ML-r2SCAN+rVV10 predicts that NiSi2(111)/ML MoTe2 has a work of separation without relaxation of 0.44 J/m2.
ML-r2SCAN+rVV10 predicts that HfTe2/ML h-BN has a work of separation without relaxation of 0.25 J/m2.
ML-r2SCAN+rVV10 gives As(01-12)/ML HfS2 a work of separation without relaxation of 0.34 J/m2.
ML-r2SCAN+rVV10 gives monolayer SnO on Cu(100) a work of separation without relaxation of 1.24 J/m2.
ML-r2SCAN+rVV10 gives monolayer SnO on Ca2N a work of separation without relaxation of 1.30 J/m2.
ML-r2SCAN+rVV10 predicts that Td-MoTe2/ML MoSSe (Se side down) has a work of separation without relaxation of 0.27 J/m2.
ML-r2SCAN+rVV10 predicts that IrTe2/ML InSe has a work of separation without relaxation of 0.28 J/m2.
ML-r2SCAN+rVV10 gives monolayer MoSi2N4 on Bi(01-12) a work of separation without relaxation of 0.29 J/m2.
ML-r2SCAN+rVV10 predicts that monolayer α-In2Se3 (octahedral In down) on Rh(100) has a work of separation without relaxation of 3.63 J/m2.
ML-r2SCAN+rVV10 predicts that Al(110)/ML SnS2 has a work of separation without relaxation of 7.56 J/m2.
ML-r2SCAN+rVV10 predicts that monolayer SnS2 on VSe2 has a work of separation without relaxation of 0.24 J/m2.
ML-r2SCAN+rVV10 gives monolayer MoSSe (S side down) on Sn(100) a work of separation without relaxation of 0.44 J/m2.
ML-r2SCAN+rVV10 gives PdBi2/ML MoTe2 a work of separation without relaxation of 0.35 J/m2.
ML-r2SCAN+rVV10 predicts that ZrSiS/ML GaSe has a work of separation without relaxation of 0.27 J/m2.
ML-r2SCAN+rVV10 predicts that monolayer MoSSe (S side down) on Al(100) has a work of separation without relaxation of 0.49 J/m2.
ML-r2SCAN+rVV10 gives monolayer InSe on Cu(111) a work of separation without relaxation of 0.76 J/m2.